Approximate values: calculated results with some random noise added.

For vanadium in Al at 850 K, the most negative segregation energy at the approximate r2SCAN level of theory is -0.01 eV.
The shift in the Schottky barrier for electrons for arsenic substituted for silicon at site 4 (next to 3 Ti and 3 Si) in atomic layer 1 of wide sample 1 of an amorphous Ti0.50Si0.50 contact on silicon, according to approximate r2SCAN (VASP, relaxed), is -0.15 eV.
When Mn in Ni at 750 K is treated with approximate r2SCAN, the free energy of solute segregation to grain boundaries is about -0.33 eV.
When a Mg2Au/6H-SiC (000-1) Schottky contact (remark: this method failed its lab check) is treated with approximate r2SCAN with HSE06 band edges, the n-SBH is 0.78 eV.
Question: For a nearest-neighbor Li_i–Hf_Si pair in low quartz (silicon dioxide) (remark: the host may rearrange around Hf_Si–Li_i(-1)), what is the (1+/1−) charge transition level above the VBM in approximate r2SCAN? Answer: about 5.48 eV.
